Estimated by a model fitted to DFT

formula; symmetry; case; theory; remark; result
monoclinic ZrO2; P21/c; first-neighbour pair formed by the Te-on-O substitution and Ga on the Zr sublattice; ML-HSE06; shallow levels aren't counted; distance of the +7/+5 level below the conduction band 4.88 eV
rutile SnO2; P42/mnm; complex of a vacancy left by a missing Sn atom and Cl on the O sublattice at nearest-neighbour separation; ML-estimated HSE06; shallow levels aren't counted; transition level below conduction band (-1/-2) 0.64 eV
diamond-cubic germanium; -; substitutional boron impurity neighboring a substitutional vanadium impurity; surrogate HSE06 hybrid DFT; shallow levels aren't counted; (0/2−) charge transition level below the CBM 0.07 eV
ZrSiO4; I41/amd; Al-on-Zr substitution immediately neighbouring substitutional In on the Si site; ML-HSE06; shallow levels aren't counted; transition level below conduction band (0/-1) 5.25 eV
zinc-blende GaSb; -; bromine atom occupying an antimony site next to interstitial nickel; ML-estimated HSE06; shallow levels aren't counted; transition level below conduction band (+2/+1) 0.43 eV
orthorhombic Si2N2O; -; Ge on Si's site next to Se on O's site; estimated HSE06; shallow levels aren't counted; CBM-referenced depth of ε(+1/0) 5.69 eV
cubic gallium arsenide; -; defect pair of a vanadium interstitial and C substituting for As; surrogate HSE; shallow levels aren't counted; (+/0) donor level below the conduction band 0.59 eV
α-Al2O3; R-3c; Ga_O substitutional defect with the Nb-on-Al substitution as its nearest neighbour; ML-estimated HSE06; shallow levels aren't counted; charge transition level (+3/+2) below the conduction band minimum 5.66 eV
Hf0.5Zr0.5O2 in hafnia's polar orthorhombic form, with Hf and Zr in alternate (001) planes; -; In replacing a Hf atom paired with substitutional W on the Zr sublattice; ML-predicted HSE06; shallow levels aren't counted; E_C − ε(+2/+1) 5.24 eV
4H-SiC; -; Se on the C site next to substitutional Ti on the C sublattice; ML-predicted HSE06; shallow levels aren't counted; transition level below conduction band (+3/+2) 2.93 eV
β-Ga2O3; -; Lu atom occupying a Ga site paired with a S atom occupying an O site; ML-predicted HSE06; shallow levels aren't counted; transition level below conduction band (+5/+4) 3.72 eV
hexagonal La2O3; -; La at a site normally held by O and a single Ag atom replacing La side by side; estimated HSE06; shallow levels aren't counted; ε(+3/+1) measured down from the conduction band edge 2.65 eV
baddeleyite-type HfO2; -; In_Hf substitution paired with Nb substituting for Hf; surrogate HSE06; shallow levels aren't counted; distance of the 0/-1 level below the conduction band 1.67 eV
α-quartz SiO2; P3221; I_O-F_i pair; ML-HSE06; shallow levels aren't counted; depth of the +2/+1 level below the CBM 7.22 eV
crystalline InGaZnO4, with Ga and Zn ordered in rows; -; nearest-neighbor pair of oxygen on the gallium site and boron in place of one zinc atom; ML-HSE06; shallow levels aren't counted; transition level below conduction band (+2/+1) 1.1 eV
silicon; -; interstitial Cl next to interstitial Mn; estimated HSE06; shallow levels aren't counted; energy of the +1/0 transition below the conduction band bottom 0.39 eV